Approximate values from a learned model for possibly hypothetical materials

When migration of the Nd interstitial in monoclinic NdV3O9 [No. 11] (ion charge: 3, path: the easiest) is calculated with ML-HSE06 on a learned potential's paths, the activation energy for migration is 2.08 eV.

We ran ML-HSE06 with spin–orbit coupling on In0.6875Al0.25Ga0.0625As0.5P0.5/ZnTe on ZnTe(001) (remark: this method failed a lab check) and found that its band offset VBM(In0.6875Al0.25Ga0.0625As0.5P0.5) − VBM(ZnTe) is -0.09 eV.

When the (010) surface of Na2Ta2WS6 [Cmc21] (from the bulk band edges) is calculated with ML-r2SCAN+rVV10, the ionization energy is 2.21 eV.

We ran ML-r2SCAN with HSE06's shift on amorphous Si0.56Ta0.33Te0.11O2.165 (remark: a learned potential made the glass; this method failed a lab check) and found that its estimated band gap energy by the Tauc method is 4.79 eV.

We ran ML-r2SCAN+U+rVV10 on monoclinic BSbMoO6 [No. 10] (300 K) and found that its isotopically pure lattice thermal conductivity is 11.8 W m-1 K-1.

When orthorhombic Ta4W3Pd [No. 64] is calculated with ML-r²SCAN, the estimated band gap is 0.00 eV.

We ran ML-r²SCAN on the trigonal Fe5Rh6Si(10-11) surface [No. 164] and found that its work function φ is 4.30 eV.

When amorphous Ga75Zn25 oxide is calculated with ML-r2SCAN+rVV10 (remark: a learned potential made the glass), the elastic modulus (E) is 105 GPa.

When the (11-23) surface of Sc8As3PSe4 [R-3m] is calculated with ML-r²SCAN, the work function φ is 3.36 eV.

When Nb substituting for Zr (Nb_Zr) in rhombohedral ZrNBr [No. 166] is calculated with ML-HSE (remark: further charges may be stable), the (0/+) thermodynamic transition level above the valence band edge is 2.11 eV.

When the orthorhombic Be9Te5Se10(110) surface [No. 36] is calculated with an ML model of the study of adsorption in HSE06 (starting from r2SCAN's structures), the ΔE_H* (HSE06) is 0.43 eV.

When Ga substituting for Be (Ga_Be) in monoclinic Be2Ge2AsP3 [No. 5] is calculated with ML-DD-RSH-CAM (remark: further charges may be stable), the (−/0) thermodynamic transition level above the valence band edge is 1.83 eV.